Estimated by a model fitted to DFT

We ran surrogate r2SCAN+rVV10 on the VN (001)/TiN (001) interface (remark: this method has passed no lab check, and failed one on pairs that react) and found that its work of separation is 1.34 J/m^2.